Surrogate-model predictions

According to ML-r2SCAN+rVV10, tetragonal Sn(100)/trigonal Co2AlSi2(11-20) has a work of separation of 1.72 J/m². According to ML-r2SCAN+rVV10, Im-3m Li(100) on C2/m In2Si2O7(110) (remark: this method failed a lab check: work of separation) has a work of separation of 2.36 J/m². According to ML-r2SCAN+rVV10, P4/mmm NbRu(110) on R-3m PtTe(0001) has a work of separation of 2.39 J/m². According to ML-r2SCAN+rVV10, cubic BaZrO3(110)/pyrochlore Gd2Sn2O7(110) has a work of separation of 1.44 J/m². At the ML-r2SCAN+rVV10 level, an Al3Sc(111)/LiAlO2(100) stack (remark: this method failed a lab check: a work of adhesion's change between two substrates) shows a work of separation of 0.78 J/m². At the ML-r2SCAN+rVV10 level, hexagonal Sr(0001)/hexagonal YGa2(10-11) shows a work of separation of 1.61 J/m². According to ML-r2SCAN+rVV10, tetragonal NbPd3(101)/tetragonal Ta3B2(100) has a work of separation of 5.45 J/m². According to ML-r2SCAN+rVV10, MoSi2-type TaNi2(112)/cubic TmAu(100) has a work of separation of 3.57 J/m². According to ML-r2SCAN+rVV10, Ca(001) on Al-ended Ti3AlC2(0001) (312 MAX structure) (remark: this method has passed no lab check, and failed one on pairs that react) has a work of separation of 1.68 J/m². According to ML-r2SCAN+rVV10, a CoAl(110)/ZrSi2(001) stack (remark: this method has passed no lab check, and failed one on pairs that react) has a work of separation of 3.05 J/m². At the ML-r2SCAN+rVV10 level, fcc Ag(100)/tetragonal TlInSe2(110) (remark: this method failed a lab check: work of separation) shows a work of separation of 1.04 J/m². At the ML-r2SCAN+rVV10 level, orthorhombic Ru2Si(001)/cubic YbHg(100) shows a work of separation of 2.83 J/m². According to ML-r2SCAN+rVV10, tetragonal MoSi2(001)/bcc Ta(110) has a work of separation of 4.75 J/m². According to ML-r2SCAN+rVV10, β-Mo2N(100)/rhombohedral Bi4Te3(10-14) (remark: this method failed a lab check: work of separation) has a work of separation of 1.48 J/m². At the ML-r2SCAN+rVV10 level, Fm-3m Yb(110) on P2/c InTaO4(110) (remark: this method failed a lab check: work of separation) shows a work of separation of 3.12 J/m². According to ML-r2SCAN+rVV10, monoclinic HfS3(001)/cubic NbRuSb(110) has a work of separation of 1.4 J/m². At the ML-r2SCAN+rVV10 level, tetragonal Y2BiO2(001)/orthorhombic OsP2(101) (remark: this method failed a lab check: work of separation) shows a work of separation of 3.3 J/m². According to ML-r2SCAN+rVV10, P6222 NbGe2(10-10) on Immm Rb2PtS2(001) (remark: this method failed a lab check: work of separation) has a work of separation of 0.48 J/m². At the ML-r2SCAN+rVV10 level, tetragonal WSi2(101)/tetragonal MoO2(100) shows a work of separation of 1.56 J/m². According to ML-r2SCAN+rVV10, cubic Ge(110)/rhombohedral Bi2Te3(0001) has a work of separation of 0.38 J/m². At the ML-r2SCAN+rVV10 level, orthorhombic BaAg2(121)/hexagonal V2AlC(0001) shows a work of separation of 2.21 J/m². According to ML-r2SCAN+rVV10, Fd-3m SrPd2(111) on Pm-3m Sc3InN(111) has a work of separation of 2.27 J/m². At the ML-r2SCAN+rVV10 level, Im-3m Mo(100) on P-3m1 MgI2(01-11) (remark: this method failed a lab check: work of separation) shows a work of separation of 1.2 J/m². According to ML-r2SCAN+rVV10, P6322 BaAl2O4(0001) on F-43m InAs(100) has a work of separation of 1.12 J/m². At the ML-r2SCAN+rVV10 level, orthorhombic MgSiN2(100)/tetragonal Ca2ZnN2(110) shows a work of separation of 1.2 J/m². At the ML-r2SCAN+rVV10 level, Pm-3m ZrRu(110) on I-4 Ni3P(100) shows a work of separation of 3.93 J/m². According to ML-r2SCAN+rVV10, C15 ZrW2(110)/cubic Fe(110) has a work of separation of 4.5 J/m². According to ML-r2SCAN+rVV10, hexagonal LiPd(0001)/tetragonal Mo5Ge3(100) has a work of separation of 2.48 J/m². According to ML-r2SCAN+rVV10, body-centered tetragonal In(110)/cubic LaRh2(111) has a work of separation of 2.63 J/m². According to ML-r2SCAN+rVV10, orthorhombic PtSi(100)/hexagonal Tc(0001) has a work of separation of 4 J/m². According to ML-r2SCAN+rVV10, cubic MgAg(100)/α-V2C(010) has a work of separation of 2.56 J/m². At the ML-r2SCAN+rVV10 level, fcc Au(111)/C15 NdMg2(111) shows a work of separation of 2.82 J/m².